Estimated by a model fitted to DFT

[ML-estimated DFT-HSE06] β-Ga2O3, nearest-neighbor W_Ga–Be_Ga pair (remark: shallow levels aren't counted): double donor level (+2/+1) above Ev = 2.25 eV
[ML-estimated DFT-HSE06] m-HfO2, nearest-neighbor N_i–Cu_i pair: complex binding energy for neutral pair from neutral constituents (positive if bound) = 3.28 eV
[surrogate DFT-HSE06] diamond cubic Si (space group Fd-3m), Pd on Si's site next to interstitial Na (remark: shallow levels aren't counted): donor level (+1/0) below Ec = 0.62 eV
[ML-estimated DFT-HSE06] monoclinic ZrO2 (space group P21/c), P on Zr's site next to interstitial Ni: complex binding energy for EF at the CBM (positive if bound) = 1.58 eV
[ML-DFT-HSE06] fluorite CaF2, nearest-neighbor Li_i–N_F pair: complex binding energy for N_F^-2 + Li_i^+1 -> (N_F-Li_i)^-1 (positive if bound) = 1.86 eV
[ML-DFT-HSE06] 4H-SiC (space group P63mc), Cl on C's site next to Ga on C's site: complex binding energy for neutral pair from neutral constituents (positive if bound) = 2.18 eV
[ML-estimated DFT-HSE06] wurtzite GaN, nearest-neighbor W_Ga–Cd_Ga pair: complex binding energy for EF at the VBM (positive if bound) = 0.99 eV
[estimated DFT-HSE06] wurtzite AlN (space group P63mc), S on N's site next to Ta on Al's site: complex binding energy for S_N^0 + Ta_Al^0 -> (S_N-Ta_Al)^0 (positive if bound) = 1.1 eV
[ML-estimated DFT-HSE06] α-Al2O3 (space group No. 167), nearest-neighbor C_Al–As_O pair (remark: shallow levels aren't counted): donor level (+1/0) above Ev = 2.48 eV
[surrogate DFT-HSE06] molybdenite (MoS2) (space group No. 194), nearest-neighbor Ti_Mo–Al_Mo pair: complex binding energy for Al_Mo^-2 + Ti_Mo^-1 -> (Al_Mo-Ti_Mo)^-3 (positive if bound) = -0.38 eV
[surrogate DFT-HSE06] Si3N4 (space group P63/m), Ti migration by the interstitial mechanism, β-phase, charge +1: migration barrier = 0.95 eV
[ML-predicted DFT-r2SCAN] zinc-blende ZnS (space group No. 216), vacancy-assisted diffusion of substitutional Se on S sites, q=+2: migration barrier = 1.83 eV